Estimates, from a fitted model

Columns: ML-estimated band gap [electron volts]; ML-estimated Youngs modulus [GPa]; ML-estimated formation enthalpy [eV/atom]
BaBiBrO2 | 3.5 49.5 -2.12
KNaLuIn5S10 | 2.4 51 -1.12
CaAlVO5 | 3.0 154 -3.06
Ag2SiSO6 | 4.0 53 -1.59
Lu2SnO2S3 | 2.2 106 -2.28
ZnTa4O11 | 4.3 189 -2.94
RbSb(HO2)2 (P21/c, No. 14) | 4.0 60 -1.55
Cu2HgSiPSe3 | 1.6 72 -0.31
CrSiSe3 | 1.1 55 -0.63
HgBi2Se3.68S0.32 | 0.64 44.3 -0.30
PPd3Se4Cl | 1.7 39.4 -0.38
Zn2Cu(ClO)2 | 2.5 63 -1.42
K2PdSi4O4N4 | 2.8 125 -1.84
Sr2YGaTe5 | 1.2 43.6 -1.42
In0.51Ga0.49As0.3P0.7 | 1.7 100 -0.41
HfZr2.94Ti0.06O8 | 4.8 243 -3.80